Machine-learning estimates, not calculations

We ran ML-HSE06 on the first-neighbour pair formed by the Cu-on-La substitution and Ca on the La sublattice in rhombohedral LaAlO3 (remark: shallow levels aren't counted) and found that its transition level above valence band (0/-1) is 0.52 eV. When La on Ti's site next to Nb on Ti's site in anatase TiO2 is calculated with estimated HSE06 (remark: shallow levels aren't counted), the transition level above valence band (+1/0) is 0.97 eV. We ran estimated HSE06 on the Co interstitial and Al substituting for Zn side by side in wurtzite ZnO (P63mc) (remark: shallow levels aren't counted) and found that its transition level for +3/+2 relative to the VBM is 0.74 eV. When a nearest-neighbor pair of Zr in place of one Al atom and I in place of one N atom in wurtzite AlN (P63mc) is calculated with ML-predicted HSE06, the complex binding energy for total charge +2 is 0.39 eV.